compound  space group  theory  interband contribution to ε2 at 1 eV
Ni4PtAl  C2/m, no. 12  ML-r2SCAN  43.4
YMgMnGe  F-43m, no. 216  ML-r2SCAN  27.6
Y5Sc5Sb2As8  P-62m, no. 189  ML-r2SCAN  8.5
La4CrP3  Pmm2, no. 25  ML-r2SCAN  15.9
Sr2Mg3ZnSn4  P-4m2  ML-r2SCAN  8.1
Y6Ag5Au  Cmmm  ML-r2SCAN  21.3
Au3Ru3Ge2B  P-62m  ML-r2SCAN  34.7
Ba2Ga  I4/mmm, no. 139  ML-r2SCAN+rVV10  25.2